Ir3Zn (#139), (105) face by ML-r2SCAN -> work function φ 5.0 eV
tetragonal zirconium silicate (110)/silica(101) (P4_12_12) stack by ML-r²SCAN+rVV10 with HSE06 band edges -> E_v(ZrSiO4) - E_v(SiO2) -0.2 eV